Machine-learning estimates, not calculations

crystal & space group & case & method & remark & result \\
\hline
monoclinic ZrO2 & P21/c & P on Zr's site next to interstitial vanadium (V, which isn't a vacancy) & ML-HSE06 & - & E_bind (positive if bound) for neutral pair from neutral constituents 2.1 eV \\
monoclinic HfO2 & P21/c & Be on Hf's site next to Si on O's site & surrogate HSE06 & - & E_bind (positive if bound) for n-type limit, EF = Ec 0.16 eV \\
GaN & - & complex formed by Zn at the Ga position and Cu at the Ga position & ML-estimated HSE06 & shallow levels aren't counted & ε(-3/-2) − Ev 2.4 eV \\
4H-CSi & - & complex formed by the Fe interstitial and Zr at the C position & surrogate HSE06 & - & E_bind (positive if bound) for Zr_{C}•• + Feᵢ• ⇌ (Zr_{C}–Feᵢ)••• 0.13 eV \\